# Properties predicted by machine learning for known or invented materials

NbNi9Mn2 (P4/mmm, No. 123)
functional: ML-r2SCAN
magnon band width: 196 meV

SrNiCuGe (P63mc, No. 186)
functional: ML-r2SCAN
remark: probably metallic, and in good metals electrons carry most of the heat
minimal lattice thermal conductivity (k_min): 0.706 W/(m K)

TiV4 (I4/mmm, No. 139)
functional: ML-r2SCAN
magnetic moment: 0.001 Bohr magnetons per atom

LaWN3 (Pmc21), at 300 K
functional: ML-r2SCAN
κ_L along c: 4.8 W/(m K)

KRb2F3 (Immm)
functional: ML-r2SCAN
predicted direct gap E_g^dir: 6.57 eV

C8H10BInO10 (P-1, No. 2)
functional: ML-r2SCAN+rVV10
average sound velocity: 2.48 km s⁻¹

TiZr3S8 (R-3m, No. 166)
functional: ML-r2SCAN+rVV10
energy separation between the two highest valence bands: 0.003 eV

Mg3NaN3 (P-42m, No. 111)
functional: ML-r2SCAN
universal elastic anisotropy index: 0.72

Ti3AuP4 (Pm, No. 6)
functional: ML-r2SCAN
incompressibility K: 126 GPa

MnIr5Al6 (Cmmm, No. 65)
functional: ML-r2SCAN
energy advantage of parallel spin alignment over the best alternative arrangement: -3 meV per magnetic atom

NiAl(110)–Sr-terminated SrHfO3(101) (orthorhombic perovskite type) interface
functional: ML-r2SCAN+rVV10
interlayer distance at the interface: 2.51 Å

CaPd2Si2 (I4/mmm, No. 139)
functional: ML-r2SCAN
vibrational free energy F_vib at T = 50 K: 36.3 meV per atom